Surrogate-model predictions

wurtzite AlN in P63mc, As on N's site next to Mn on Al's site
functional: estimated hybrid DFT (HSE06)
remark: shallow levels aren't counted
transition level above valence band (0/-1): 3.01 eV

cubic yttrium sesquioxide in Ia-3, pair made of Lu substituting for Y and an Y vacancy defect (Lu_Y–Vac_Y)
functional: ML-hybrid DFT (HSE06)
binding energy (positive if they attract) (Fermi level at mid-gap): 0.07 eV